Compound; Space group; Case; Theory; VBM depth below vacuum [eV]
Zn₄PS₂Br(011̄2); P3c1, trigonal; -; ML-r2SCAN+rVV10; 5.92
MgGa₂SiAs₄(102); I4̄2m, tetragonal; -; ML-r²SCAN; 5.29
Mg₂V₂O₇(010); P2₁/c, monoclinic; -; ML-r2SCAN+U; 8.28
TaAsO₄(001); P2₁/m, monoclinic; -; ML-r2SCAN+rVV10; 6.93
Zr3MoN6; Ibca; (111) surface; ML-r²SCAN; 5.30
Bi₂TeSe₂(0001); P321, trigonal; -; ML-r2SCAN+rVV10; 5.86
Ga₃Se₄(100); Pnnm, orthorhombic; -; ML-r2SCAN+rVV10; 5.78
MgZn₂Te₂S(001); Imm2, orthorhombic; -; ML-r2SCAN+rVV10; 5.84